# Properties predicted by machine learning for real and hypothetical materials (not simulated directly)

With ML-r2SCAN meta-GGA, we obtain for hexagonal AuPt8CuLa2 (#187) an absorption cross section per unit volume of a small sphere in water from 700 to 1350 nm of 4.3 μm²/μm³.